According to ML-r2SCAN+rVV10, non-crystalline Sc₀.₅₅Al₀.₄₅O₀.₆N₀.₆ (remark: a learned potential made the glass) has a formation energy relative to the pure elements of -2.51 eV/atom. According to ML-r2SCAN, Ca₂SiZn₃ (space group Fmmm) has a ħω_p of 4.00 eV.